Approximate values from a learned model for materials that may not exist (not first-principles results).

ML-r²SCAN+U run on CeZrV₂O₆ (R3, rhombohedral), at 300 K finished: lattice thermal conductivity κ_pure of isotopically pure material = 7.2 W/mK
ML-r²SCAN+rVV10 run on KInAs₄ (Pnma, orthorhombic) finished: direction-averaged phonon thermal conductivity of the isotopically pure crystal at 300 K from the Boltzmann transport equation with r2SCAN = 2.14 W/mK
ML-r2SCAN run on MgZnSi₂As₄ (I-4, tetragonal), at 300 K finished: lattice thermal conductivity κ_pure of isotopically pure material = 17.3 W/mK
ML-r2SCAN run on HgRh₂S₄ (Fd-3m, cubic) finished: direction-averaged phonon thermal conductivity of the isotopically pure crystal at 300 K from the Boltzmann transport equation with r2SCAN = 6.4 W/mK
ML-r2SCAN run on Ca₂Zn₂P₃ (C2/m, monoclinic), at 300 K finished: lattice thermal conductivity κ_pure of isotopically pure material = 3.3 W/mK
ML-r2SCAN run on Ba24ThZr2RuO32 (P4/mmm) finished: direction-averaged phonon thermal conductivity of the isotopically pure crystal at 300 K from the Boltzmann transport equation with r2SCAN = 1.57 W/mK
ML-r2SCAN run on Ba(ClO₃)₂·H₂O (C2/c, monoclinic), temperature: 300 finished: direction-averaged phonon thermal conductivity of the isotopically pure crystal at 300 K from the Boltzmann transport equation with r2SCAN = 1.30 W/mK
ML-r²SCAN+rVV10 run on ordered ZnSe₀.₇₅S₀.₂₅ (Pmn2₁, orthorhombic), at 300 K finished: lattice thermal conductivity κ_pure of isotopically pure material = 16.0 W/mK
ML-r2SCAN run on Ba3Ga2Si2O10 (C2/c), at 300 K finished: lattice thermal conductivity κ_pure of isotopically pure material = 1.60 W/mK
ML-r2SCAN run on Zr(CO3)2 (Pa-3) finished: direction-averaged phonon thermal conductivity of the isotopically pure crystal at 300 K from the Boltzmann transport equation with r2SCAN = 1.10 W/mK
ML-r2SCAN run on Ge₂IrSi₂₁O₄₈ (P2₁, monoclinic), at 300 K finished: lattice thermal conductivity κ_pure of isotopically pure material = 2.42 W/mK
ML-r2SCAN run on Sr₂InSbO₆ (C2/m, monoclinic), at 300 K finished: lattice thermal conductivity κ_pure of isotopically pure material = 3.18 W/mK
ML-r2SCAN run on Ba₃YRhO₆ (R-3c, rhombohedral), at 300 K finished: lattice thermal conductivity κ_pure of isotopically pure material = 5.8 W/mK
ML-r²SCAN+rVV10 run on Ag₂CdGeTe₃O (P1, triclinic), temperature: 300 finished: direction-averaged phonon thermal conductivity of the isotopically pure crystal at 300 K from the Boltzmann transport equation with r2SCAN = 0.52 W/mK
ML-r2SCAN run on SmTa₇O₁₉ (P1, triclinic), temperature: 300 finished: direction-averaged phonon thermal conductivity of the isotopically pure crystal at 300 K from the Boltzmann transport equation with r2SCAN = 3.3 W/mK
ML-r²SCAN+U run on Fe₃(BO₃)₂ (Pnnm, orthorhombic), at 300 K finished: lattice thermal conductivity κ_pure of isotopically pure material = 5.2 W/mK